Approximate values: calculated results with some random noise added.

We report the approximate r2SCAN+rVV10 with HSE06 band edges p-type SBH for rhombohedral InGaZnO₄ (112̄0) with a cubic TaC (100) overlayer (remark: this method failed a lab check: a barrier's change between two metals on one substrate) as about 2.6 eV.
Entry for orthorhombic antiperovskite Sr₃SiO (100) with a monoclinic NbTe₂ (201̄) overlayer (remark: this method failed a lab check: a barrier's change between two metals on one substrate): approximate r2SCAN+rVV10 with HSE06 band edges p-type SBH = 0.0 eV.
Going by approximate r2SCAN with HSE06 band edges, the p-type SBH for a ScNiSi contact to diamond (001) (remark: this method failed its lab check) should be 2.2 eV.
Method: approximate r2SCAN+rVV10 with HSE06 band edges; property: p-type SBH; structure: PbI₂ monolayer supported on Nb₂CS₂ (remark: this method failed a lab check: a barrier's change between two contacts, against spectra); value: 1.0 eV.
Property: p-type SBH; system: an Y₃Si₅ contact to Si (001), with Ag segregation (remark: this method failed its lab check); approximate r2SCAN with HSE06 band edges value: about 1.1 eV.
The p-type SBH that approximate r2SCAN with HSE06 band edges assigns to a crystalline VWN₂ gate on a-HfSiO₄, interfacial oxygen 7 nm⁻² (remark: a learned potential made the glass; doubtful) is 2.44 eV.
At the approximate r2SCAN with HSE06 band edges level, the p-type SBH for a Ti₂Ga contact to 3C-SiC (001) (remark: this method failed its lab check) is about 2.33 eV.
Next is monolayer ZrS2 on Os(0001) (remark: this method failed a lab check: a barrier's change between two contacts, against spectra), where approximate r2SCAN+rVV10 with HSE06 band edges puts the p-type SBH at about 1.29 eV.
With approximate r2SCAN+rVV10 with HSE06 band edges, the p-type SBH for tetragonal PtS (110) with a 413 MAX phase AlTi₄N₃ (0001) overlayer (remark: this method failed a lab check: a barrier's change between two metals on one substrate) is about 1.24 eV.
Q: What is the approximate r2SCAN with HSE06 band edges p-type SBH for a Mg contact to AlAs (001) (remark: this method failed a lab check: a barrier's change between two contacts on one III–V crystal; this method failed a lab check: a barrier's change between two nitrides or other such compounds on Si or Ge)? A: 1.93 eV.
For the p-type SBH for orthorhombic Na₃NpO₆H₂ (010) with a cubic LaB₆ (111) overlayer (remark: this method failed a lab check: a barrier's change between two metals on one substrate), the approximate r2SCAN+rVV10 with HSE06 band edges value is about 1.6 eV.
[approximate r2SCAN+rVV10 with HSE06 band edges] The p-type SBH for ZrS₂ monolayer supported on Ag (111) (remark: this method failed a lab check: a barrier's change between two contacts, against spectra) is 1.90 eV.
With the approximate r2SCAN+rVV10 with HSE06 band edges functional, the p-type SBH for rhombohedral Al₂O₃ (011̄2) with an orthorhombic NiSi (001) overlayer (remark: this method failed a lab check: a barrier's change between two metals on one substrate) works out to about 4.48 eV.
Turning to Cmcm BaPd(010) on Pm-3m BaSnO3(100) (remark: this method failed a lab check: a barrier's change between two metals on one substrate), the approximate r2SCAN+rVV10 with HSE06 band edges p-type SBH amounts to 3.21 eV.
Within the approximate r2SCAN with HSE06 band edges approximation, the p-type SBH for a Tb contact to BeTe (110) (remark: this method failed a lab check: a barrier's change between two contacts on one III–V crystal; this method failed a lab check: a barrier's change between two nitrides or other such compounds on Si or Ge; 4f levels left out) takes the value about 1.1 eV.
In the approximate r2SCAN with HSE06 band edges description of a Pd₃Sn contact to 4H-SiC (0001̄) (remark: this method failed its lab check), the p-type SBH is 2.32 eV.
The p-type SBH for a MgAu contact to β-Ga₂O₃ (001) (remark: this method failed its lab check), according to approximate r2SCAN with HSE06 band edges, is 4.5 eV.
